Estimated by a model fitted to DFT

Calculations on the Ag(110) [Fm$\bar{3}$m]/Sr$_2$SnS$_4$(100) [Ama2] interface with ML-predicted r²SCAN+rVV10 (remark: this method failed a lab check: work of separation) yield a work of separation of 0.74 J/m².
With ML-predicted r²SCAN+rVV10, we obtain for the AlAs(110) [F$\bar{4}$3m]/Rb$_2$SnCl$_6$(110) [Fm$\bar{3}$m] interface a work of separation of 0.32 J/m².
With ML-predicted r²SCAN+rVV10, we obtain for I-42d CuBS2(101) on Pmc21 ScAlN2(010) [wurtzite (10-10)] a work of separation of 1.92 J/m².
Calculations on the TaS$_3$(10$\bar{2}$) [P2$_1$/m]/ScAlCO(01$\bar{1}$2) [R$\bar{3}$m] interface with ML-predicted r²SCAN+rVV10 (remark: this method failed a lab check: work of separation) yield a work of separation of 0.89 J/m².
With ML-predicted r²SCAN+rVV10, we obtain for the TmAu(110) [Pm$\bar{3}$m]/TaSb$_2$(10$\bar{1}$) [C2/m] interface a work of separation of 1.79 J/m².
Calculations on the Sc$_5$Ge$_3$(10$\bar{1}$0) [P6$_3$/mcm]/InI(010) [Cmcm] interface with ML-predicted r²SCAN+rVV10 (remark: this method failed a lab check: work of separation) yield a work of separation of 1.23 J/m².
With ML-predicted r²SCAN+rVV10, we obtain for P63/mmc Ti3AlC2(0001) on Pna21 ZnGeN2(100) (remark: this method failed a lab check: work of separation) a work of separation of 4.19 J/m².
Calculations on the MnAl(001) [P4/mmm]/V$_3$B$_2$(110) [P4/mbm] interface with ML-predicted r²SCAN+rVV10 yield a work of separation of 5.19 J/m².
With ML-predicted r²SCAN+rVV10, we obtain for Pnma NiGe(001) on Cmce Bi2TeO6(010) (remark: this method failed a lab check: work of separation) a work of separation of 1.73 J/m².
Calculations on C2/m Ni3Sn4(20-1) on Pm-3m FeRh(100) with ML-predicted r²SCAN+rVV10 yield a work of separation of 3.52 J/m².
Calculations on the InN(11$\bar{2}$0) [P6$_3$mc]/CuCrO$_2$(01$\bar{1}$2) [R$\bar{3}$m] interface with ML-predicted r²SCAN+rVV10 yield a work of separation of 1.46 J/m².
Calculations on P63/mmc Zr(0001) on Pnma YCrO3(001) with ML-predicted r²SCAN+rVV10 (remark: this method failed a lab check: work of separation) yield a work of separation of 3.59 J/m².
Calculations on P63/mmc Mg(0001) on R-3 Ba2BiSbO6(0001) with ML-predicted r²SCAN+rVV10 (remark: this method failed a lab check: work of separation) yield a work of separation of 1.19 J/m².
With ML-predicted r²SCAN+rVV10, we obtain for the LiGa(111) [Fd$\bar{3}$m]/PtSe$_2$(0001) [P$\bar{3}$m1] interface a work of separation of 0.76 J/m².
With ML-predicted r²SCAN+rVV10, we obtain for Im-3m Mo(100) on P63/mmc Ta3AlC2(0001) a work of separation of 5.13 J/m².
With ML-predicted r²SCAN+rVV10, we obtain for the Pd$_4$Se(001) [P$\bar{4}$2$_1$c]/SrZrO$_3$(100) [Pm$\bar{3}$m] interface (remark: this method failed a lab check: work of separation) a work of separation of 1.44 J/m².
With ML-predicted r²SCAN+rVV10, we obtain for the interface between Ni(001) and TiO$_2$(100) (rutile type) (remark: this method failed a lab check: a work of adhesion's change between two substrates) a work of separation of 1.46 J/m².
With ML-predicted r²SCAN+rVV10, we obtain for the ScF$_3$(110) [Pm$\bar{3}$m]/NaInS$_2$(10$\bar{1}$4) [R$\bar{3}$m] interface a work of separation of 0.46 J/m².
Calculations on the interface between Ca(001) and B-terminated aluminium diboride-type NbB$_2$(0001) with ML-predicted r²SCAN+rVV10 (remark: this method has passed no lab check, and failed one on pairs that react) yield a work of separation of 3.08 J/m².
Calculations on I41md TaAs(103) on P6422 TaSi2(10-10) with ML-predicted r²SCAN+rVV10 yield a work of separation of 2.48 J/m².
Calculations on the Pt(110) [Fm$\bar{3}$m]/Pd(100) [Fm$\bar{3}$m] interface with ML-predicted r²SCAN+rVV10 yield a work of separation of 3.57 J/m².
Calculations on Fd-3m LuRh2(111) on I4/mmm MoSi2(110) with ML-predicted r²SCAN+rVV10 yield a work of separation of 4.39 J/m².
With ML-predicted r²SCAN+rVV10, we obtain for the GaP(110) [F$\bar{4}$3m]/Gd$_2$O$_3$(110) [Ia$\bar{3}$] interface a work of separation of 1.3 J/m².
With ML-predicted r²SCAN+rVV10, we obtain for the Fe(111) [Im$\bar{3}$m]/PtSi(100) [Pnma] interface a work of separation of 4.3 J/m².